Neural-network predictions for known or invented materials:

Within ML-r2SCAN+rVV10, Sr5Se4S (Immm) (at 300 K) is found to have a κ_L (isotopically pure) of 9.6 W m⁻¹ K⁻¹.

Within ML-DFT (r2SCAN), InSnF5 (Immm) (calculated at 300 K) is found to have a κ_L (isotopically pure) of 1.40 W m⁻¹ K⁻¹.

Ag2AlBS4 (I-4) (at 300 K) was studied in ML-DFT (r2SCAN), where its κ_L (isotopically pure) equals 1.15 W m⁻¹ K⁻¹.

Zn4Cu2Si6O15 (C2/c) (at 300 K) was studied in ML-r2SCAN+U, where its κ_L (isotopically pure) equals 1.91 W m⁻¹ K⁻¹.